Rough figures, taken from calculations and perturbed at random

## HfO2 in P21/c, interstitially diffusing Cr with charge +3, monoclinic, unpaired electrons: 3
approximate HSE06 results
diffusion barrier (along [1 0 1]): 2.92 eV